- Cu host with P solute at T = 900 K: ML-r²SCAN free energy of solute segregation to grain boundaries -0.8 eV
- Co host with N solute at T = 700 K: ML-r²SCAN free energy of solute segregation to grain boundaries -0.6 eV
- Ta host with Al solute at T = 400 K: ML-r²SCAN free energy of solute segregation to grain boundaries -0.6 eV
- V in Pd at 800 K: ML-r²SCAN free energy of solute segregation to grain boundaries -0.1 eV
- Cu host with Y solute at T = 750 K: ML-r²SCAN free energy of solute segregation to grain boundaries -1.4 eV
- Ti host with As solute at T = 400 K: ML-r²SCAN free energy of solute segregation to grain boundaries -0.5 eV
- Ti host with Bi solute at T = 900 K: ML-r²SCAN free energy of solute segregation to grain boundaries -0.4 eV
- Hg-doped hcp-Co at 600 K: ML-r²SCAN free energy of solute segregation to grain boundaries -0.6 eV